Machine-learning estimates, not calculations

1. β-PbF2(111) covered by L21 Co2FeAl(111): ML-r²SCAN+rVV10 (remark: this method failed a lab check: work of separation) work per unit area to separate the interface into two free surfaces 1.32 J m⁻²
2. orthorhombic PdGe(101) covered by hexagonal NbAu2(10-10): ML-r²SCAN+rVV10 work per unit area to separate the interface into two free surfaces 3.6 J m⁻²
3. monoclinic NiPS3(001) covered by trigonal NiTe2(0001): ML-r²SCAN+rVV10 (remark: this method failed a lab check: work of separation) work per unit area to separate the interface into two free surfaces 0.31 J m⁻²
4. cubic ScNiBi(110) covered by B27-TiB(001): ML-r²SCAN+rVV10 (remark: this method failed a lab check: work of separation) work per unit area to separate the interface into two free surfaces 3.21 J m⁻²